# Estimates from a network trained on simulations for materials that may not exist (not simulated directly)

We ran ML-r²SCAN with hybrid band edges on amorphous Sm0.9Hf0.1O1.55/4H-SiC (remark: a learned potential made the glass; this method failed a lab check; 4f levels left out) and found that its conduction band offset of Sm0.9Hf0.1O1.55 with respect to 4H-SiC is -0.22 eV.
We ran ML-r²SCAN with hybrid band edges on amorphous Al2Mg2O5 on Si3Ge (remark: a learned potential made the glass; this method failed a lab check) and found that its conduction band offset of Al2Mg2O5 with respect to Si3Ge is 1.83 eV.